Approximate values from a learned model for known or invented materials:

When Ni₄B₃ on top of ZnS (001) is calculated with ML-DFT-r2SCAN, the areal energy density of the interface is 1.54 J m⁻². When the interface of InAlP (In fraction 0.3125) with In₀.₈₁₂₅Al₀.₁₈₇₅As₀.₀₆₂₅P₀.₉₃₇₅ (substrate: In₀.₃₁₂₅Al₀.₆₈₇₅P(001)) is calculated with ML-HSE06 with spin–orbit coupling (remark: this method failed a lab check), the valence-band edge of In₀.₃₁₂₅Al₀.₆₈₇₅P above that of In₀.₈₁₂₅Al₀.₁₈₇₅As₀.₀₆₂₅P₀.₉₃₇₅ is -0.46 eV. When amorphous SiO₂/HfO₂ with a dipole layer of Tm oxide (10.9×10¹⁴ cations/cm²) is calculated with ML-DFT-r2SCAN (remark: a learned potential made the glass; this method failed a lab check; the HfO2 is largely crystalline), the ΔVt is -0.244 V. We ran ML-r2SCAN+rVV10 on the Bi₂Se₃O₁₀ (100)/tetragonal PbTiO₃ (100) interface (remark: this method failed a lab check) and found that its ideal work of separation (W_sep) is 0.72 J m⁻². We ran ML-HSE06 with spin–orbit coupling on In0.125Ga0.875P/In0.25Al0.5625Ga0.1875As0.3125Sb0.6875 on InP(001) (remark: this method failed a lab check) and found that its valence-band edge of In₀.₁₂₅Ga₀.₈₇₅P above that of In₀.₂₅Al₀.₅₆₂₅Ga₀.₁₈₇₅As₀.₃₁₂₅Sb₀.₆₈₇₅ is -0.53 eV. When a Mg atom occupying an Ag lattice site (Mg(Ag)) in Ag₃S₂SbSe₂ (space group C2, monoclinic) (growth conditions giving the lowest defect formation energy) is calculated with ML-r2SCAN+rVV10 with HSE06 band edges (remark: further charges may be stable), the E_form (EF at midgap) is 0.66 eV. When Sr₃GeO (010) grown on Bi₂Se₃O₁₀ (100) is calculated with ML-r2SCAN+rVV10 with HSE06 band edges, the valence-band edge of Sr₃GeO above that of Bi₂Se₃O₁₀ is 3.91 eV. We ran ML-DFT-r2SCAN on YIrCuGe2 (space group I-4m2) and found that its estimated energy band gap is 0.00 eV. When non-crystalline (Al₂O₃)₀.₃₂₆(SrO)₀.₃₄(PbO)₀.₂₄₁(Nb₂O₅)₀.₀₉₂ is calculated with ML-r2SCAN with HSE06's shift (remark: a learned potential made the glass; this method failed a lab check), the estimated Tauc-plot optical bandgap is 4.12 eV. When NiSi (001)/LaNbO₄ (110) is calculated with ML-r2SCAN+rVV10 with HSE06 band edges (remark: this method failed a lab check), the n-type Schottky barrier is 1.30 eV. We ran an ML model of the study of a defect (r2SCAN, against HSE06's band edges) on a Ni atom occupying a Cu lattice site (Ni(Cu)) in Cu₂GeS₂Te (space group Imm2, orthorhombic) (remark: further charges may be stable) and found that its ΔHf of the defect at EF = E_VBM + Eg/2 in its most favorable growth limit is 0.68 eV. When the interface of Zn₀.₉₃₇₅Mg₀.₀₆₂₅S₀.₁₈₇₅Se₀.₈₁₂₅ with AlAsSb (Sb fraction 0.0625) (substrate: GaAs(001)) is calculated with ML-HSE06 with spin–orbit coupling (remark: this method failed a lab check), the conduction-band edge of AlAs₀.₉₃₇₅Sb₀.₀₆₂₅ above that of Zn₀.₉₃₇₅Mg₀.₀₆₂₅S₀.₁₈₇₅Se₀.₈₁₂₅ is 0.10 eV. We ran ML-r2SCAN+rVV10 on Sr3Ag2Bi2 (space group C2/m) and found that its formation energy is -0.68 eV/atom. We ran ML-DFT-r2SCAN on CdHf₂O₆Sr (space group Pmc2₁, orthorhombic) and found that its me* is 0.45 m₀. When Ge₅Pt₃Sr₂ (space group Ibam, orthorhombic) is calculated with ML-DFT-r2SCAN, the formation energy is -0.76 eV/atom. We ran ML-r2SCAN+rVV10 with HSE06 band edges on BP (110) grown on InP (100), coincidence cell 2 and found that its valence-band edge of BP above that of InP is 0.05 eV. When Pm-3m HoTl(110) on Fm-3m K2Se(111) is calculated with ML-r2SCAN+rVV10 with HSE06 band edges (remark: this method failed a lab check; 4f levels left out), the n-type Schottky barrier is 0.17 eV. When a dilute Al dopant in bcc Ta is calculated with ML-DFT-r2SCAN, the solution enthalpy referenced to the pure solute element is -0.41 eV. We ran ML-DFT-r2SCAN on a-HfO₂ covered by crystalline Ti₃AlN₄ (remark: a learned potential made the glass) and found that its work of separation with slabs frozen at the interface geometry is 2.04 J m⁻². We ran ML-r2SCAN+U on LaO₁₉Sr₁₁V₃ (space group P1̄, triclinic) and found that its bulk modulus K is 102 GPa. When Al₄PtSr (space group Cmcm, orthorhombic) is calculated with ML-DFT-r2SCAN, the ħω_p is 4.83 eV. When Fm-3m NaI(110) on I23 Bi12SiO20(110) is calculated with ML-r2SCAN+rVV10 with HSE06 band edges, the valence-band edge of NaI above that of Bi₁₂SiO₂₀ is 0.44 eV. We ran ML-DFT-r2SCAN on a-ZrO₂ covered by crystalline WCoC₂ (remark: a learned potential made the glass; this method failed a lab check) and found that its effective work function is 4.41 eV. We ran ML-DFT-HSE06 on GaNbO₆Sr₂(1 1 1) (space group C2/m, monoclinic) (from the bulk band edges) and found that its ionisation energy is 7.07 eV.